Estimated by a model fitted to DFT

ML-estimated r2SCAN+rVV10 gives YPt2(111) deposited on niobium diantimonide (10-1) a work of separation per unit area of 2.43 J m⁻².
ML-estimated r2SCAN+rVV10 predicts that hafnium diselenide (0001) deposited on YCuS2(001) has a work of separation per unit area of 0.31 J m⁻².
ML-estimated r2SCAN+rVV10 gives the rhenium(0001)–lead tungstate (001) interface (remark: this method failed a lab check: a work of adhesion's change between two substrates) an interface separation energy of 1.03 J m⁻².
ML-estimated r2SCAN+rVV10 predicts that AlB2-type yttrium disilicide (11-20) deposited on LiRhO2(10-14) (remark: this method failed a lab check: work of separation) has a work of separation per unit area of 2.17 J m⁻².
ML-estimated r2SCAN+rVV10 predicts that NbRuSb(110) deposited on magnesium oxide (100) has a work of separation per unit area of 0.8 J m⁻².
ML-estimated r2SCAN+rVV10 predicts that Cmcm TiSi2(001) on P4/mmm TaRu(110) has a work of separation per unit area of 4.5 J m⁻².
ML-estimated r2SCAN+rVV10 gives vanadium(110) deposited on strontium indate (100) (remark: this method failed a lab check: work of separation) a work of separation per unit area of 4.25 J m⁻².
ML-estimated r2SCAN+rVV10 predicts that Rh(001) on Y2Si2O7(111) (thortveitite structure) (remark: this method failed a lab check: a work of adhesion's change between two substrates) has an interface separation energy of 1.11 J m⁻².